ML-r2SCAN predicts that Ba2Sr3Ca3Hf4Ti4O24 (C2/c) has an electronic permittivity by r2SCAN of 4.80.
ML-r2SCAN gives GaPtLa4 (P2_1/m) a plasma frequency of 2.20 eV.
ML-HSE06 predicts that Sc2GeAt2 (R-3m) has an estimated band gap of 0.32 eV.
ML-r2SCAN+rVV10 predicts that MoC (10-10) (P-6m2) on B2O3 (01-11) (P3_121) (remark: this method failed a lab check) has a work of separation of 0.38 J/m².
ML-r2SCAN with HSE06 band edges gives a v_Be center in Be6BPO4N4 (Pmn2_1) (remark: further charges may be stable) a transition level above valence band (0/-1) of 1.18 eV.
an ML model of a dielectric-dependent hybrid + spin-orbit coupling gives β-In2O3/β-Al0.25In0.25Ga1.5O3 on β-Al1.25In0.25Ga0.5O3(−201) (remark: this method failed a lab check) a hole barrier from the first layer into the second of 0.60 eV.
ML-HSE06 + spin-orbit coupling predicts that the InAs0.125P0.875–CdSe0.8125Te0.1875 heterointerface (substrate: InAs(001)) (remark: this method failed a lab check) has an electron barrier from the first layer into the second of -0.04 eV.
ML-r2SCAN+rVV10 gives SrBi2O4 (100) (C2/m) on GeO2 (110) (P4_2/mnm) (remark: this method failed a lab check) a work of separation of 0.69 J/m².
ML-HSE06 predicts that a (100)-oriented surface of beryllium aluminate (BeAl2O4) (Fd-3m) (from the bulk band edges) has an ionization potential of 8.02 eV.
ML-HSE06 + spin-orbit coupling predicts that the In0.125Al0.5Ga0.375As–GaAs heterointerface (substrate: In0.125Al0.875Sb(001)) (remark: this method failed a lab check) has a hole barrier from the first layer into the second of -0.29 eV.
ML-r2SCAN+rVV10 with HSE06 band edges gives ZrO2 (210) (Pca2_1) with an AlGaAs2 (100) (P-4m2) [zincblende (110)] overlayer a valence offset (film less substrate) of 3.65 eV.
ML-r2SCAN predicts that a (10-2)-oriented surface of C27H26O5S (P1) has an ionization potential of 5.30 eV.
ML-r2SCAN+rVV10 predicts that ZnTe (110) (F-43m) on MoO3 (100) (Pnma) (remark: this method failed a lab check) has a work of separation of 0.20 J/m².
ML-r2SCAN gives a (001)-oriented surface of Hg2AgBS4 (I-42m) (from the bulk band edges) an ionization potential of 5.39 eV.
ML-r2SCAN+rVV10 gives Ta0.76W0.24O2.62 glass (remark: a learned potential made the glass) a Young's modulus of 71 GPa.
ML-r2SCAN+rVV10 gives As0.3Te0.64S0.06 glass (remark: a learned potential made the glass) a formation energy of 0.11 eV/atom.
ML-r2SCAN with HSE06 band edges gives a N_O center in rhodium(III) oxide (Rh2O3) (Pbcn) (remark: further charges may be stable) a transition level above valence band (0/-1) of 1.12 eV.
ML-r2SCAN+rVV10 with HSE06 band edges gives Na2O (110) (Fm-3m) with a TiO2 (101) (I4_1/amd) overlayer, fit 2 a valence offset (film less substrate) of -1.03 eV.
ML-r2SCAN gives SnLi (I4_1/amd) a resistivity at 300 K of 22.9 μΩ cm.
ML-r2SCAN predicts that amorphous Si55Ir41Sc4 oxide (remark: a learned potential made the glass) has a formation energy of -2.48 eV/atom.
an ML model of a dielectric-dependent hybrid + spin-orbit coupling predicts that KNbO3/CaSn0.5Ge0.5O3 on SrTiO3(001) (remark: this method failed a lab check) has a hole barrier from the first layer into the second of 0.51 eV.
ML-r2SCAN+rVV10 predicts that GaCuSc (Pnma) has a bulk modulus of 108 GPa.
ML-r2SCAN predicts that a neutral v_N center in C17H13NO3 (P-1) (N-rich growth conditions) has a defect formation energy of 2.02 eV.
ML-r2SCAN+rVV10 gives calcium iodide (CaI2) (Pbca) a shear modulus of 10.0 GPa.
ML-r2SCAN+rVV10 predicts that CaTeSe2 (Pm) (remark: without LO-TO splitting) has a top optical phonon of 215 cm⁻¹.
ML-r2SCAN predicts that Ca2SrBaGe2Te8 (P-1) has an electronic permittivity by r2SCAN of 7.77.
ML-HSE06 predicts that Co6Ga2GeO14 (C2) has an estimated band gap of 3.62 eV.
ML-HSE06 predicts that an In_Cd center in ordered Cd0.25Zn0.75Se (P-43m) (remark: further charges may be stable) has a transition level above valence band (+1/0) of 2.12 eV.
ML-HSE06 predicts that GeV3S6 (P63/mcm) has an estimated band gap of 0.00 eV.
ML-r2SCAN gives Ni3Ag on top of HfO2 (remark: a learned potential made the glass) a unrelaxed work of separation of 1.10 J/m².
an ML model of a learned potential predicts that amorphous Al65Y18Si17 oxide has a density of 3.27 g/cm³.
ML-HSE06 predicts that Ti2LaK3As2S2O10 (P-1) has an electronic permittivity of 3.44.